These calculated values have been blurred a little, so none is exact.

In the approximate HSE06 hybrid DFT description of Pd$_\text{i}$ migration in diamond-cubic carbon (Fd-3m, net charge 0), the ΔE$_{m}$ for 3D migration is about 4.16 eV.
For Mg migration by the vacancy mechanism in Y2O3 (Ia-3, bixbyite, on Y's site, paired with a vacancy of Y, charge -4) (remark: The guest and the vacancy have formal charges of one sign, so they may repel, and be kept together only by the definition), approximate r2SCAN meta-GGA gives the ΔE$_{m}$ for 3D migration as 2.0 eV.
The short answer is that the approximate r2SCAN meta-GGA [0 0 1] migration barrier for Ta migration by the interstitial mechanism in Ga2O3 (C2/m, β-phase, charge +3) (remark: In r2SCAN a form with the displaced host atom further from the guest, or the host further rearranged, lies up to 0.5 eV below the lowest compact form) is 1.41 eV.
If you need the ΔE$_{m}$ for 3D migration for Pd migration by the interstitial mechanism in Si (Fd-3m, diamond-cubic, charge 0), approximate HSE06 hybrid DFT gives 0.2 eV.
